Neither calculated nor measured, every value below is a machine-learned model's estimate of what the named method would find. Some random noise has been added.

Applied to an interstitial Pt atom placed at the V3Ge-on-SiGe(110) interface (remark: an idealized interface), estimated r2SCAN gives the minimum segregation energy (interface minus semiconductor interior, at the most favourable site) as -2.4 eV.
Q: What is the estimated r2SCAN segregation energy (final minus initial energy as the dopant leaves the semiconductor interior for the best interface site) for the S interstitial in the interfacial region of Ca5Ge3 (relaxed from COD 1525750)/SiGe(001) (remark: an idealized interface)? A: -5.00 eV.
For a single F interstitial held at a single AsV defect in germanium (remark: all defects neutral), the incremental interstitial binding energy at the estimated HSE06 level of theory is about 2.15 eV.
For Hf on the La sublattice and one Na atom in an interstitial position in adjacent positions in the LaAlO3 lattice, estimated HSE06 gives the pair binding energy (energy of the isolated neutral defects minus that of the neutral pair) as 2.37 eV.
Based on estimated r2SCAN, the solute segregation energy (energy with the dopant at its preferred interface site less that with it in the semiconductor) for a single W interstitial at the amorphous B0.9Hf0.1O1.55/Si(001) interface (remark: an idealized interface; a learned potential made the glass) is estimated at about 0.2 eV.
For the defect-pair binding energy (all species neutral, positive for attraction) for a single Bi atom replacing O and an interstitial B atom in adjacent positions in the β-Ga2O3 lattice, the estimated HSE06 value is -0.2 eV.
What does estimated HSE06 give for the binding energy (separated minus paired, all defects neutral) of a pair of adjacent defects in CaF2 comprising one Bi atom in place of a host F atom and Mn substituting for Ca? 8.06 eV.
For a defect pair in Si2N2O (Cmc21) with a single O interstitial next to a single Ni interstitial (remark: all defects neutral), estimated HSE06 gives the pairwise binding energy as about 4.0 eV.
The estimated r2SCAN prediction for the interface segregation energy of substitutional S on the Si site located at the SiGe(001)/ScSi boundary (remark: an idealized interface) is -3.6 eV.
Within estimated HSE06, the binding energy (energy released when two neutral defects form a neutral pair) for the 1NN complex of a single Ni interstitial with the Au_Si substitutional defect in silicon comes to 1.42 eV.
Evaluating the impurity-modified work of separation for the Re(0001)/wurtzite-type AlN(11-20) interface after the addition of Ti at a coverage of 0.46 ML (remark: not checked against measurements) with estimated r2SCAN gives 3.0 J/m².
What does estimated r2SCAN+rVV10 give for the relaxed separation work of the interface between Sb(0001) and La2O3(0001) (A-type sesquioxide structure) containing H at an areal density of 6.7 nm^-2 (remark: this method failed a lab check: a work of adhesion's change between two substrates)? 0.3 J/m².
